Machine-learning estimates, not calculations

Crystal & Functional & Remark & Result \\
\hline
Ce(001) coating on YF$_3$(111) & surrogate r²SCAN+rVV10 & this method failed a lab check: a work of adhesion's change between two substrates & work of separation (WoS) 1.03 J m-2 \\
BN(0001) (P6$_3$/mmc) with a Rb$_2$TeCl$_6$(111) (Fm$\bar{3}$m) overlayer & surrogate r²SCAN+rVV10 & - & work of interfacial separation 0.25 J m-2 \\
P6/mmm LaCu2(10-10) on R-3m Sb(01-15) & surrogate r²SCAN+rVV10 & - & work of interfacial separation 1.88 J m-2 \\
ZrB$_2$(11$\bar{2}$0) (P6/mmm) with a ZrTe$_3$(001) (P2$_1$/m) overlayer & surrogate r²SCAN+rVV10 & - & work of interfacial separation 1.23 J m-2 \\